Estimated by a model fitted to DFT

With surrogate r2SCAN+rVV10, we obtain for NaCl-type InTe (111)/tetragonal CoSn₂ (100) a work of separation of 0.97 J/m2.
With surrogate r2SCAN+rVV10, we obtain for cubic ScPt₃ (110)/tetragonal TiH₂ (101) a work of separation of 3.5 J/m2.
Calculations on cubic C (100)/t-ZrO₂ (100) with surrogate r2SCAN+rVV10 yield a work of separation of 1.47 J/m2.
With surrogate r2SCAN+rVV10, we obtain for P63/mmc Ti2AlC(0001) on Fd-3m CoAl2O4(111) (remark: this method failed a lab check: work of separation) a work of separation of 2.55 J/m2.
Calculations on cubic CsH (100)/hexagonal BaAgP (101̄0) with surrogate r2SCAN+rVV10 yield a work of separation of 0.73 J/m2.
With surrogate r2SCAN+rVV10, we obtain for B2 TmTl (100)/hexagonal MoC (112̄0) a work of separation of 3.5 J/m2.
Calculations on P63/mmc Pt2B(0001) on P212121 GeF2(101) with surrogate r2SCAN+rVV10 (remark: this method failed a lab check: work of separation) yield a work of separation of 1.22 J/m2.
Calculations on β-Ta₂N (0001)/cubic Sc₃InN (110) with surrogate r2SCAN+rVV10 yield a work of separation of 3.24 J/m2.